Estimated by a model fitted to DFT

Task: estimate the surrogate HSE06 result for substitutional Ba on the Ga site adjacent to substitutional Mo on the Ga site in gallium(III) arsenide.
Answer: binding energy for Ba_Ga^{0} + Mo_Ga^{+2} ⇌ (Ba_Ga-Mo_Ga)^{+2} (> 0 is attractive) 0.31 eV

Task: estimate the estimated HSE06 result for a substitutional Sb dopant adjacent to Li at an interstitial site in germanium (remark: shallow levels aren't counted).
Answer: charge-state transition level (+2/0) referenced to the VBM 0.64 eV

Task: estimate the ML-estimated HSE06 result for substitutional I on the O site adjacent to Ni at an interstitial site in α-aluminium oxide (R-3c, rhombohedral).
Answer: binding energy for neutral pair from neutral constituents (> 0 is attractive) 1.07 eV

Q: What does estimated HSE06 give for Al on Hf's site next to Te on O's site in HfO2 (Pca21) (remark: shallow levels aren't counted)?
A: The charge-state transition level (+1/-1) referenced to the VBM is 2.34 eV.

Q: What does ML-HSE06 give for substitutional Nb on the Ti site adjacent to Mn at an interstitial site in anatase titania (I41/amd, tetragonal)?
A: The binding energy for neutral pair from neutral constituents (> 0 is attractive) is 0.03 eV.

Q: What does estimated HSE06 give for Be at an interstitial site adjacent to N at an interstitial site in 4H-carborundum?
A: The binding energy for Be_i^{+2} + N_i^{0} ⇌ (Be_i-N_i)^{+2} (> 0 is attractive) is 1.5 eV.

Q: What does ML-HSE06 give for substitutional Ag on the B site adjacent to substitutional C on the N site in cubic boron nitride (F-43m, cubic) (remark: shallow levels aren't counted)?
A: The charge-state transition level (0/-1) referenced to the VBM is 1.67 eV.

Q: What does ML-HSE06 give for substitutional Re on the Al site adjacent to the N self-interstitial in aluminium nitride (remark: shallow levels aren't counted)?
A: The charge-state transition level (0/-1) referenced to the VBM is 3.86 eV.